At the ML-r2SCAN level, Zn5Pd4Ru (P4/mmm) shows an E_form of -0.46 eV/atom.
According to ML-r2SCAN, BeCr3 (Cmcm) has an E_form of 0.05 eV/atom.
According to ML-r2SCAN, InAg2Ga2 (P4/nmm) has an E_form of 0.04 eV/atom.
According to ML-r2SCAN, ZnSr4BaSb2O12 (P4/mmm) has an E_form of -2.31 eV/atom.
According to ML-r²SCAN+U+rVV10, Cd3Si4O12H2 (P2_1) has an E_form of -2.31 eV/atom.
At the ML-r2SCAN level, Al5RuY6 (Immm) shows an E_form of -0.44 eV/atom.
According to ML-r2SCAN, Zn2Sr2GeSi (P4mm) has an E_form of -0.50 eV/atom.
According to ML-PBEsol, Cr6VNb6Ti (P6_422) has an E_form of 0.02 eV/atom.